Machine-learning estimates, not calculations

When MoSe2 (0001) grown on LaFeO3 (110) is calculated with ML-r2SCAN+rVV10, the work of separation is 0.36 J/m^2.

When P213 CoSi(111) on P63mc CdBr2(0001) [4H polytype] is calculated with ML-r2SCAN+rVV10 (remark: this method failed a lab check: work of separation), the work of separation is 0.63 J/m^2.

We ran ML-r2SCAN+rVV10 on As (0001) grown on Ni3Sn4 (100) and found that its work of separation is 1.44 J/m^2.

We ran ML-r2SCAN+rVV10 on Ni3Si (100) grown on RbO (001) (remark: this method failed a lab check: work of separation) and found that its work of separation is 0.55 J/m^2.

We ran ML-r2SCAN+rVV10 on MgPd (111) grown on TaC (100) and found that its work of separation is 2.23 J/m^2.

When GaF3 (01-12) grown on rhombohedral LaAlO3 (0001) is calculated with ML-r2SCAN+rVV10, the work of separation is 1.27 J/m^2.

When Sb(0001) on Ga-ended Ti2GaC(0001) (211 MAX structure) is calculated with ML-r2SCAN+rVV10 (remark: this method has passed no lab check, and failed one on pairs that react), the work of separation is 0.77 J/m^2.

When RhTe (10-10) grown on Mo2N (001) is calculated with ML-r2SCAN+rVV10, the work of separation is 1.75 J/m^2.